Surrogate-model predictions

ML-predicted r2SCAN+rVV10 gives P63/mmc TiSe(10-10) on Fm-3m Pd(110) a work of separation per unit area of 2.6 J m-2.
ML-predicted r2SCAN+rVV10 gives tetragonal CdSiAs$_{2}$(110) on orthorhombic BiInO$_{3}$(100) a work of separation per unit area of 1.4 J m-2.
ML-predicted r2SCAN+rVV10 gives face-centered cubic Pt(110) on tetragonal RbAlF$_{4}$(001) (remark: this method failed a lab check: work of separation) a work of separation per unit area of 0.2 J m-2.
ML-predicted r2SCAN+rVV10 gives hexagonal Nb$_{2}$AlC(10$\bar{1}$0) on zircon-type ZrSiO$_{4}$(110) (remark: this method failed a lab check: work of separation) a work of separation per unit area of 1.1 J m-2.
ML-predicted r2SCAN+rVV10 predicts that Pmmn Cu3Al(001) on Fm-3m Li2S(111) (remark: this method failed a lab check: work of separation) has a work of separation per unit area of 0.7 J m-2.
ML-predicted r2SCAN+rVV10 gives tetragonal MoSi$_{2}$(110) on cubic TiIr$_{3}$(100) a work of separation per unit area of 5.3 J m-2.
ML-predicted r2SCAN+rVV10 gives Fm-3m NdSb(100) on P-3m1 MgCl2(0001) (remark: this method failed a lab check: work of separation) a work of separation per unit area of 0.2 J m-2.
ML-predicted r2SCAN+rVV10 gives tetragonal Sn(100) on cubic ScPt$_{3}$(100) a work of separation per unit area of 3.1 J m-2.
ML-predicted r2SCAN+rVV10 predicts that the Ce(001)–CaSnO$_{3}$(001) interface (remark: this method failed a lab check: a work of adhesion's change between two substrates) has an interface separation energy of 3.6 J m-2.
ML-predicted r2SCAN+rVV10 predicts that cubic Ir(111) on hexagonal MnAs(10$\bar{1}$0) has a work of separation per unit area of 3 J m-2.
ML-predicted r2SCAN+rVV10 predicts that tetragonal MoSi$_{2}$(101) on monoclinic As$_{2}$S$_{3}$(010) (remark: this method failed a lab check: work of separation) has a work of separation per unit area of 1.3 J m-2.
ML-predicted r2SCAN+rVV10 predicts that P63/mmc Nb2AlC(0001) on P63/mmc PdTe(0001) has a work of separation per unit area of 3.5 J m-2.